Estimated by a model fitted to DFT

bixbyite yttria, Mn interstitial neighboring substitutional Ge on the Y site | estimated HSE06 (remark: shallow levels aren't counted) | E(-2/-3) - E_VBM 5.39 eV
magnesia (MgO) (No. 225), interstitial Cl diffusion, rock-salt, q=-1 | ML-predicted r2SCAN | migration barrier 1.63 eV